# ML estimates for known or invented materials (not simulated directly)

When amorphous silicon magnesium boron oxynitride (Mg/(Si+Mg+B) = 0.39, B/(Si+Mg+B) = 0.12, N/(N+O) = 0.23) is calculated with ML-r2SCAN+rVV10 (remark: a learned potential made the glass), the E is 110 GPa.

When amorphous Ta0.24W0.21Si0.55 is calculated with ML-r2SCAN (remark: a learned potential made the glass; the modulus is about 15% above a fully relaxed glass's), the E is 196 GPa.

We ran ML-r2SCAN+rVV10 on amorphous B54N22Si21C3 at 2.550 g/cm³ (remark: a learned potential made the glass) and found that its E is 235 GPa.

We ran ML-r2SCAN+rVV10 on amorphous In0.62Ge0.29Zn0.09O1.6 (remark: a learned potential made the glass) and found that its E is 98 GPa.

We ran ML-r2SCAN+rVV10 on amorphous In0.15As0.1Te0.75 (remark: a learned potential made the glass) and found that its E is 21.1 GPa.

We ran ML-r2SCAN on amorphous Fe0.77W0.11Cu0.04P0.08 (remark: a learned potential made the glass; the modulus is about 15% above a fully relaxed glass's) and found that its E is 151 GPa.

We ran ML-r2SCAN on amorphous Ni0.53Mo0.3N0.17 (remark: a learned potential made the glass; the modulus is about 15% above a fully relaxed glass's) and found that its E is 153 GPa.

When amorphous Al0.69Sr0.31O1.34 is calculated with ML-r2SCAN+rVV10 (remark: a learned potential made the glass), the E is 91 GPa.

When amorphous W45Ni29P13B13 is calculated with ML-r2SCAN (remark: a learned potential made the glass; the modulus is about 15% above a fully relaxed glass's), the E is 205 GPa.

When amorphous Lu0.62W0.24P0.14O2 is calculated with ML-r2SCAN+rVV10 (remark: a learned potential made the glass), the E is 77 GPa.

We ran ML-r2SCAN+rVV10 on amorphous W57Te43 oxide (remark: a learned potential made the glass) and found that its E is 44.0 GPa.

We ran ML-r2SCAN+rVV10 on amorphous Ge0.05Sb0.47Te0.33S0.15 (remark: a learned potential made the glass) and found that its E is 22.8 GPa.

When amorphous Sb17Ge13Te70 is calculated with ML-r2SCAN+rVV10 (remark: a learned potential made the glass), the E is 21.1 GPa.

We ran ML-r2SCAN+rVV10 on amorphous Ba82N18 at 2.156 g/cm³ (remark: a learned potential made the glass) and found that its E is 21.7 GPa.

When amorphous Sn47In20Zn19Ga14 oxide is calculated with ML-r2SCAN+rVV10 (remark: a learned potential made the glass), the E is 119 GPa.

When amorphous Zr81Hf15La4 oxide is calculated with ML-r2SCAN+rVV10 (remark: a learned potential made the glass), the E is 138 GPa.